Formula	System	Functional	ΔEf [eV]
orthorhombic perovskite BaHfS3	neutral S monovacancy, in the sulfur-rich limit	ML-DFT (r2SCAN)	3.7